Surrogate-model predictions for possibly hypothetical materials (not calculations).

SrYPuO$_6$ [P$\bar{3}$1c, No. 163]
functional: ML-r2SCAN+U
predicted band gap: 2.2 eV

TiB on Ge(110)
functional: ML-r2SCAN with HSE06 band edges
remark: this method failed a lab check
n-type Schottky barrier height: 0.5 eV

La$_2$SnSe$_5$ [Pnma, No. 62], Zr replacing La
functional: an ML model of the study of a defect (r2SCAN, against HSE06's band edges, with one trapped carrier's self-interaction removed)
remark: further charges may be stable
E$_{form}$ (mid-gap Fermi level, growth conditions favoring the defect): 0.9 eV

Sr$_3$As$_2$P [P$\bar{6}$2m, No. 189]
functional: ML-DFT-r2SCAN
isotopically pure average lattice thermal conductivity at 300 K (r2SCAN, BTE): 4 W/mK

ScTlSiGeO$_7$ [P$\bar{1}$, No. 2]
functional: ML-DFT-r2SCAN
ε$_{inf}$: 4.1

Ga$_{0.89}$Sr$_{0.11}$O$_{1.14}$N$_{0.2}$ glass
functional: ML-DFT-HSE06
remark: a learned potential made the glass
predicted E$_g$ (with band tails): 3.5 eV

Ca$_2$BeHgO$_4$ [P$\bar{4}$3m, No. 215], neutral O vacancy, μ_O at the O-rich limit
functional: ML-r2SCAN+rVV10
formation enthalpy: 2.5 eV

Sc$_2$O$_3$–Al$_2$O$_3$–SiO$_2$ glass (28.9 mol% Sc$_2$O$_3$, 27.3 mol% Al$_2$O$_3$, 43.8 mol% SiO$_2$)
functional: ML-DFT-HSE06
remark: a learned potential made the glass
predicted E$_g$ (with band tails): 5.5 eV

NaCaP [F-43m], (210) surface, from the bulk band edges
functional: ML-DFT-HSE06
VBM depth below vacuum: 4.0 eV

Bi3S4 [P3]
functional: ML-r2SCAN+rVV10
average linear thermal expansivity at T = 300 K: 18 ppm/°C

MgZrN$_2$ [I4$_1$/amd, No. 141], Al replacing Zr
functional: ML-DFT-HSE06
remark: further charges may be stable
ε(0/−) − E$_v$: 0.0 eV

Ba0.5Pb0.5Hf0.25Ge0.75O3/BaTiO3 on SrZrO3(001)
functional: an ML model of a dielectric-dependent hybrid with spin–orbit coupling
remark: this method failed a lab check
conduction band offset of BaTiO$_3$ with respect to Ba$_{0.5}$Pb$_{0.5}$Hf$_{0.25}$Ge$_{0.75}$O$_3$: -0.1 eV